Neural-network predictions for known or invented materials

With ML-DFT-r2SCAN, we obtain for orthorhombic GaP3N6 (Fdd2) a static dielectric constant of 9. Calculations on tetragonal Sr3MgZn (P41) with ML-DFT-r2SCAN yield a plasma frequency of 2.7 eV. With ML-r2SCAN+rVV10, we obtain for glassy AlGeSe (atomic ratio Al:Ge:Se = 24:55:21) (remark: a learned potential made the glass) a formation energy of -0.2 eV/atom. Calculations on amorphous Si80Ti10O10 oxynitride with 16% N with an ML model of a learned potential yield a density of 2.5 g/cm³. With an ML model of the study of a defect (r2SCAN+rVV10, against HSE06's band edges, with one trapped carrier's self-interaction removed), we obtain for interstitial H in PrTeI (Pmmn) (remark: further charges may be stable) a defect's formation energy in mid-gap, under the growth that favours it of 1.7 eV. Calculations on Cu(001) on top of HfSi2(101) with ML-r2SCAN+rVV10 (remark: this method failed a lab check) yield a work of separation of 3.1 J/m². Calculations on Mo(110) on top of zinc blende-structured SiC(110) with ML-r2SCAN+rVV10 with HSE06 band edges yield an electron barrier of 0.5 eV. With an ML model of the study of adsorption in HSE06 (starting from r2SCAN's structures), we obtain for the (0001) surface of Ni2SiO4 (P63mc) an adsorption energy of CO by HSE06 of -0.7 eV. With ML-DFT-PBEsol, we obtain for hexagonal Pd2CuAu3In3 (P-62m) a formation energy of -0.3 eV/atom. With ML-r2SCAN+rVV10, we obtain for the (201) orthorhombic CaSeF surface (Cmce) a surface energy of 0.6 J/m2. Calculations on Zr0.9Nb0.1O2.05/GaN with ML-r2SCAN with hybrid band edges (remark: a learned potential made the glass; this method failed a lab check) yield an electron barrier of 1.1 eV. Calculations on the (201) surface of NiFeAs4O8 (P-4b2) (from the bulk band edges) with ML-DFT-r2SCAN yield an ionization energy of 4.9 eV.